Approximate values: calculated results with some random noise added.

System: the vacancy–lanthanum complex (V_O–La_Zr) in monoclinic zirconium(IV) oxide (P21/c); functional: approximate PBE0; binding energy (positive if they attract) (La_Zr(-1) + v_O(+1) → La_Zr–v_O(0)): 0.9 eV.
When the O-segregated Σ5(210) boundary in Cu (interstitial position 1) is treated with approximate r2SCAN meta-GGA, the segregation energy per defect is about -1.26 eV.
For the interface of InP0.9375As0.0625 with Ga0.5In0.5As (substrate: InP(001)), the hole barrier from the first layer into the second expected from approximate HSE06 with spin–orbit coupling is about -0.2 eV.
With the approximate HSE06 hybrid DFT functional, the segregation energy (from the interior of GaAs) for Fe in place of Al or Ga at the interface of Al0.5Ga0.5As on GaAs(001) (1.56×10¹⁴ per cm²) works out to -0.07 eV.
Estimated vacancy formation energy for Pd migration by the vacancy mechanism in Ru (P63/mmc, hcp, on Ru's site, paired with a vacancy of Ru) (approximate r2SCAN meta-GGA): 2.95 eV.
At the approximate r2SCAN meta-GGA level, the metastable transition level above valence band (-1/-2) for Ca on Hf's site next to interstitial F in monoclinic HfO2 (P21/c) (remark: Ca_Hf–F_i(-1) can rearrange into a lower defect; the host may rearrange around Ca_Hf–F_i(-1); Ca_Hf–F_i can rearrange into a lower defect) is about 0.75 eV.
Going by approximate HSE06 hybrid DFT, the binding energy (positive if they attract) (H_i(+1) + H_i(+1) → H_i–H_i(+2)) for the hydrogen–hydrogen complex (H_i–H_i) in Si2N2O (disilicon dinitride oxide) (Cmc21) should be about -0.7 eV.
Method: approximate r2SCAN with HSE06 band edges; property: hole barrier; structure: a ScRh/α-Ga2O3(0001) stack (remark: this method failed its lab check); value: 4.84 eV.
With approximate r2SCAN meta-GGA, the migration barrier (in all three dimensions) for Ga migration by the interstitial mechanism in MgO (Fm-3m, rock-salt, charge +1) is 1.3 eV.
Note on orthorhombic PbBi2S4(001) covered by rhombohedral Ba2NF(10-14): work of separation with approximate r2SCAN+rVV10 is about 1.21 J/m².
In the approximate HSE06 hybrid DFT description of the vacancy–fluorine complex (V_Ga–F_O) in β-gallium sesquioxide (remark: the host may rearrange around v_Ga(-2); v_Ga can rearrange into a lower defect), the binding energy (positive if they attract) (Fermi level at mid-gap) is 2.10 eV.
Checked the approximate r2SCAN meta-GGA migration barrier (in all three dimensions) for diffusion of tungsten-site aluminum via tungsten vacancies in W (wolfram) and got about 2.23 eV.
What does approximate HSE06 hybrid DFT give for the binding energy (positive if they attract) (between neutral defects) of the carbon–boron complex (C_Ga–B_Ga) in GaN (gallium mononitride)? 1.29 eV.
System: a Sb2Te2Se/InSe heterobilayer; functional: approximate r2SCAN+rVV10 with HSE06 band edges; electron barrier from the lower sheet into the upper: -1.13 eV.
Applied to C migration by the interstitial mechanism in SnO (P4/nmm, tetragonal, charge -2) (remark: In r2SCAN a form with the displaced host atom further from the guest, or the host further rearranged, lies up to 0.8 eV below the lowest compact form), approximate HSE06 hybrid DFT gives the migration barrier (within the (0 0 1) plane) as 1.6 eV.
For the migration barrier (in all three dimensions) of diffusion of interstitial germanium in fluorite-type calcium difluoride (Fm-3m, q = 0), approximate HSE06 hybrid DFT yields 1.1 eV.
